Surrogate-model predictions

| Compound | System | Method | Remark | (+/0) CTL above the VBM [eV] |
|---|---|---|---|---|
| 4H-silicon carbide | Cr–Cd complex (Cr_i–Cd_Si) | ML-HSE | shallow levels aren't counted | 0.49 |